Calculated results with some random noise added

We ran approximate HSE06 on the Cu_i defect immediately neighbouring In on the Hf sublattice in monoclinic HfO2 and found that its transition level below conduction band (+2/+1) is 4.53 eV.